Machine-learning estimates, not calculations

When the C–Y complex (C_{Al}–Y_{Al}) in theta-aluminium oxide (C2/m, #12) is calculated with surrogate HSE06, the complex binding energy (isolated defects minus complex) for EF = Ev + Eg/2 is 0.45 eV. When the P–Cu complex (P_{Si}–Cuᵢ) in diamond cubic elemental silicon (Fd3̄m, #227) is calculated with estimated HSE06, the complex binding energy (isolated defects minus complex) for P_{Si}• + Cuᵢ• → (P_{Si}-Cuᵢ)•• is -0.46 eV. When the Li–Mg complex (Li_{Hf}–Mg_{Hf}) in hafnium dioxide (Pca2₁, #29) is calculated with surrogate HSE06, the complex binding energy (isolated defects minus complex) for Li_{Hf}× + Mg_{Hf}× → (Li_{Hf}-Mg_{Hf})× is 1.54 eV. When Sb on In's site next to interstitial Co in bixbyite In2O3 (Ia-3) is calculated with ML-HSE06, the complex binding energy (isolated defects minus complex) for Sb_{In}•• + Coᵢ• → (Sb_{In}-Coᵢ)••• is -0.83 eV.